Properties predicted by machine learning for possibly hypothetical materials:

We ran ML-r2SCAN+rVV10 with HSE06 band edges on Nb(110) on MgCO3(10−14) (calcite structure) and found that its electron Schottky barrier is 2.14 eV.

When Cu3Au(111) on BaF2(110) (fluorite structure) is calculated with ML-r2SCAN+rVV10 with HSE06 band edges, the electron Schottky barrier is 4.07 eV.

When Ti(0001) on a LaGaO3(120) substrate is calculated with ML-r2SCAN+rVV10 with HSE06 band edges, the electron Schottky barrier is 1.59 eV.

We ran ML-r2SCAN+rVV10 with HSE06 band edges on Tl(0001) on a BaO-terminated BaSnO3(001) substrate and found that its electron Schottky barrier is -0.14 eV.

When CoAl(110) on ZrO2(110) (polar orthorhombic hafnia structure) is calculated with ML-r2SCAN+rVV10 with HSE06 band edges, the electron Schottky barrier is 1.93 eV.

When W(110) on a SnO2(100) substrate is calculated with ML-r2SCAN+rVV10 with HSE06 band edges, the electron Schottky barrier is -0.46 eV.

We ran ML-r2SCAN+rVV10 with HSE06 band edges on Ir(001) on Bi2O3(−101) (bismite structure) and found that its electron Schottky barrier is 1.79 eV.

When In(101) on a Sr-terminated SrZrO3(101) substrate is calculated with ML-r2SCAN+rVV10 with HSE06 band edges, the electron Schottky barrier is 1.53 eV.

We ran ML-r2SCAN+rVV10 with HSE06 band edges on Sb(0001) on BeO(10−10) (wurtzite structure) and found that its electron Schottky barrier is 5.54 eV.

We ran ML-r2SCAN+rVV10 with HSE06 band edges on Ag(001) on a LaPO4(010) substrate and found that its electron Schottky barrier is 3.41 eV.

We ran ML-r2SCAN+rVV10 with HSE06 band edges on Sc(0001) on TiO2(100) (rutile structure) and found that its electron Schottky barrier is 0.30 eV.

When TiAl(101) on a rutile-type SiO2(110) substrate is calculated with ML-r2SCAN+rVV10 with HSE06 band edges, the electron Schottky barrier is 3.37 eV.

When Ce(001) on an Al2SiO5(001) substrate is calculated with ML-r2SCAN+rVV10 with HSE06 band edges, the electron Schottky barrier is 2.35 eV.

We ran ML-r2SCAN+rVV10 with HSE06 band edges on Ag(001) on LiCl(001) (rock salt structure) and found that its electron Schottky barrier is 3.64 eV.

When Pb(001) on SrF2(110) (fluorite structure) is calculated with ML-r2SCAN+rVV10 with HSE06 band edges, the electron Schottky barrier is 4.14 eV.

When Pt3Sn(111) on Bi2O3(−101) (bismite structure) is calculated with ML-r2SCAN+rVV10 with HSE06 band edges, the electron Schottky barrier is 1.87 eV.